Properties predicted by machine learning for materials that may not exist (not first-principles results)

Within ML-r2SCAN meta-GGA, a dilute Dy solute in Ru (P63/mmc) is found to have a heat of solution from its element of 1.51 eV. Within ML-r2SCAN meta-GGA, W as a dilute alloying solute in zinc (Zn) (P6₃/mmc) is found to have a heat of solution from its element of 2.29 eV.